Estimates for ideal, clean interfaces

Formula & Theory & Remark & Result \\
\hline
P6222 CrSi2(10-10) on Fm-3m CaSe(100) & surrogate r2SCAN+rVV10 & - & ideal work of separation (W$_{sep}$) 1.26 J/m² \\
MgTa$_2$O$_6$(100) on BaS(100) & surrogate r2SCAN+rVV10 & - & ideal work of separation (W$_{sep}$) 0.88 J/m² \\
RuAl(110) on KCl(001) (rock salt structure) & surrogate r2SCAN+rVV10 & this method failed a lab check: a work of adhesion's change between two substrates & separation work 0.43 J/m² \\
R-3m BaTiF6(10-10) on P-3m1 CaCd2P2(0001) & surrogate r2SCAN+rVV10 & - & ideal work of separation (W$_{sep}$) 0.33 J/m² \\
Hf(0001) on LaSF(001) & surrogate r2SCAN+rVV10 & this method failed a lab check: work of separation & ideal work of separation (W$_{sep}$) 2.08 J/m² \\
CuZn(110) on Al-ended V2AlC(0001) (211 MAX structure) & surrogate r2SCAN+rVV10 & this method has passed no lab check, and failed one on pairs that react & separation work 2.89 J/m² \\
Ir$_2$Si(100) on Ba$_3$Nb$_2$O$_8$(01$\bar{1}$2) & surrogate r2SCAN+rVV10 & this method failed a lab check: work of separation & ideal work of separation (W$_{sep}$) 1.23 J/m² \\
Pd(001)–TiSi$_2$(001) (C49 type) interface & surrogate r2SCAN+rVV10 & this method has passed no lab check, and failed one on pairs that react & separation work 4.7 J/m² \\
NiAs(10$\bar{1}$0) on Ta$_3$Al$_2$C(110) & surrogate r2SCAN+rVV10 & - & ideal work of separation (W$_{sep}$) 2.91 J/m² \\
cubic La(111) on SrSiO$_3$(10$\bar{1}$) & surrogate r2SCAN+rVV10 & this method failed a lab check: work of separation & ideal work of separation (W$_{sep}$) 1 J/m² \\
LiCl(100) on Na$_3$P(0001) & surrogate r2SCAN+rVV10 & - & ideal work of separation (W$_{sep}$) 0.33 J/m² \\
Nb$_3$Te(111) on Ta(111) & surrogate r2SCAN+rVV10 & - & ideal work of separation (W$_{sep}$) 4.35 J/m² \\
Ir(111) on RuO$_2$(101) & surrogate r2SCAN+rVV10 & - & ideal work of separation (W$_{sep}$) 2.64 J/m² \\
HoTe(100) on MgH$_2$(110) & surrogate r2SCAN+rVV10 & this method failed a lab check: work of separation & ideal work of separation (W$_{sep}$) 0.75 J/m² \\
orthorhombic BaTiO$_3$(010) on Bi$_2$In$_4$S$_9$(001) & surrogate r2SCAN+rVV10 & - & ideal work of separation (W$_{sep}$) 1.02 J/m² \\
Pd$_3$Te$_2$(010) on Pd$_3$Sn(100) & surrogate r2SCAN+rVV10 & - & ideal work of separation (W$_{sep}$) 2.84 J/m² \\
Cs$_2$SnCl$_6$(111) on RbHoSe$_2$(0001) & surrogate r2SCAN+rVV10 & - & ideal work of separation (W$_{sep}$) 0.3 J/m² \\
K$_2$SnCl$_6$(100) on SrSe(100) & surrogate r2SCAN+rVV10 & - & ideal work of separation (W$_{sep}$) 0.23 J/m² \\
HfSiS(001) on Be(10$\bar{1}$1) & surrogate r2SCAN+rVV10 & - & ideal work of separation (W$_{sep}$) 0.55 J/m² \\
LuS(100) on In(001) & surrogate r2SCAN+rVV10 & - & ideal work of separation (W$_{sep}$) 1.08 J/m² \\
ScPd$_3$(100) on FePt(001) & surrogate r2SCAN+rVV10 & - & ideal work of separation (W$_{sep}$) 4.5 J/m² \\
Cr(100) on ScSb(100) & surrogate r2SCAN+rVV10 & - & ideal work of separation (W$_{sep}$) 2.41 J/m² \\
HfSi$_2$(021) on YScO$_3$(100) & surrogate r2SCAN+rVV10 & this method failed a lab check: work of separation & ideal work of separation (W$_{sep}$) 1.31 J/m² \\
HgPo(110) on Si(110) & surrogate r2SCAN+rVV10 & this method failed a lab check: work of separation & ideal work of separation (W$_{sep}$) 1.78 J/m² \\